Machine-learning estimates, not calculations

We ran estimated r2SCAN+rVV10 on Pm-3m TiRe(111) on Fm-3m TaC(100) and found that its W_sep is 4.09 J m⁻².
When a TiSe (10-10) [P63/mmc]/CuBS2 (110) [I-42d] stack is calculated with estimated r2SCAN+rVV10 (remark: this method failed a lab check: work of separation), the W_sep is 0.62 J m⁻².
When a Co2AlSi2 (0001) [P-3m1]/Ir (111) [Fm-3m] stack is calculated with estimated r2SCAN+rVV10, the W_sep is 4.56 J m⁻².
We ran estimated r2SCAN+rVV10 on an YSb (100) [Fm-3m]/Ti2InN (0001) [P63/mmc] stack and found that its W_sep is 2.49 J m⁻².
We ran estimated r2SCAN+rVV10 on a TaIr3 (100) [Pm-3m]/TaS2 (0001) [P63/mmc] stack and found that its W_sep is 2.84 J m⁻².
When I4/mcm Mo5Si3(110) on R-3m RbSmO2(10-14) is calculated with estimated r2SCAN+rVV10 (remark: this method failed a lab check: work of separation), the W_sep is 1.3 J m⁻².
We ran estimated r2SCAN+rVV10 on a Cu (100) [Fm-3m]/CsS (010) [Immm] stack (remark: this method failed a lab check: work of separation) and found that its W_sep is 0.98 J m⁻².
When R-3m RbSmS2(0001) on R-3m RbLaO2(0001) is calculated with estimated r2SCAN+rVV10, the W_sep is 0.51 J m⁻².
We ran estimated r2SCAN+rVV10 on P-4m2 AlInP2(112) [zincblende (110)] on Cc Ga2Se3(010) and found that its W_sep is 1.42 J m⁻².
When a CoPt (001) [P4/mmm]/YSi2 (10-11) [P6/mmm] stack is calculated with estimated r2SCAN+rVV10, the W_sep is 3.9 J m⁻².
We ran estimated r2SCAN+rVV10 on Sb(0001) on CaZrO3(001) (orthorhombic perovskite structure) (remark: this method failed a lab check: a work of adhesion's change between two substrates) and found that its W_sep is 0.36 J m⁻².
When a TaO2 (101) [P42/mnm]/Mg2GeO4 (111) [Fd-3m] stack is calculated with estimated r2SCAN+rVV10 (remark: this method failed a lab check: work of separation), the W_sep is 3.06 J m⁻².
We ran estimated r2SCAN+rVV10 on an Os (0001) [P63/mmc]/PbSe (100) [Fm-3m] stack (remark: this method failed a lab check: work of separation) and found that its W_sep is 1.78 J m⁻².
We ran estimated r2SCAN+rVV10 on a Bi2TeO6 (010) [Cmce]/YScO3 (100) [Pnma] stack and found that its W_sep is 1.93 J m⁻².
We ran estimated r2SCAN+rVV10 on a RbGeI3 (110) [Pm-3m]/GaSb (110) [F-43m] stack and found that its W_sep is 0.27 J m⁻².
When Pnma FeB(110) on I4/mmm Th2N2Te(103) is calculated with estimated r2SCAN+rVV10 (remark: this method failed a lab check: work of separation), the W_sep is 1.77 J m⁻².
When a ScB12 (110) [Fm-3m]/LaNi2 (110) [Fd-3m] stack is calculated with estimated r2SCAN+rVV10, the W_sep is 4.45 J m⁻².
When a NiSi2 (110) [Fm-3m]/K3OI (110) [Pm-3m] stack is calculated with estimated r2SCAN+rVV10 (remark: this method failed a lab check: work of separation), the W_sep is 0.47 J m⁻².
We ran estimated r2SCAN+rVV10 on Cmcm BaPd(010) on Pbcn AlTaO4(010) (remark: this method failed a lab check: work of separation) and found that its W_sep is 1.34 J m⁻².
When a Co2B (101) [I4/mcm]/Ge (111) [Fd-3m] stack is calculated with estimated r2SCAN+rVV10 (remark: this method failed a lab check: work of separation), the W_sep is 2.68 J m⁻².
We ran estimated r2SCAN+rVV10 on a Ce2N2Se (01-11) [P-3m1]/LiH (100) [Fm-3m] stack and found that its W_sep is 0.57 J m⁻².
When a K2SO4 (001) [Pnma]/BaMg2Bi2 (10-11) [P-3m1] stack is calculated with estimated r2SCAN+rVV10, the W_sep is 0.45 J m⁻².
When a Cu (111) [Fm-3m]/Na3As (0001) [P63/mmc] stack is calculated with estimated r2SCAN+rVV10 (remark: this method failed a lab check: work of separation), the W_sep is 0.88 J m⁻².
When a Ba2Nb5O9 (001) [P4/mmm]/Tm2O2S (01-11) [P-3m1] stack is calculated with estimated r2SCAN+rVV10 (remark: this method failed a lab check: work of separation), the W_sep is 1.32 J m⁻².
We ran estimated r2SCAN+rVV10 on Fe (110) on top of N-terminated Ti3AlN (111) (antiperovskite structure) (remark: this method has passed no lab check, and failed one on pairs that react) and found that its W_sep is 4.01 J m⁻².
When Al (001) on top of TiO2 (101) (anatase structure) is calculated with estimated r2SCAN+rVV10 (remark: this method failed a lab check: a work of adhesion's change between two substrates), the W_sep is 1.01 J m⁻².
We ran estimated r2SCAN+rVV10 on Ga (010) on top of TaN-terminated TaN (11−21) (ε-TaN structure) (remark: this method has passed no lab check, and failed one on pairs that react) and found that its W_sep is 2.3 J m⁻².
When Pm-3m YPt3(110) on Pm-3m YB6(111) is calculated with estimated r2SCAN+rVV10, the W_sep is 3.32 J m⁻².
When a Rh (111) [Fm-3m]/Nb2Se (100) [C2/m] stack is calculated with estimated r2SCAN+rVV10, the W_sep is 3.36 J m⁻².
We ran estimated r2SCAN+rVV10 on Pt3Sn (111) on top of NaF (001) (rock salt structure) (remark: this method failed a lab check: a work of adhesion's change between two substrates) and found that its W_sep is 0.42 J m⁻².
When Rh (111) on top of OsB2 (110) (ruthenium diboride structure) is calculated with estimated r2SCAN+rVV10 (remark: this method has passed no lab check, and failed one on pairs that react), the W_sep is 4.52 J m⁻².
We ran estimated r2SCAN+rVV10 on a Ni2In3 (0001) [P-3m1]/Al4C3 (0001) [R-3m] stack (remark: this method failed a lab check: work of separation) and found that its W_sep is 0.83 J m⁻².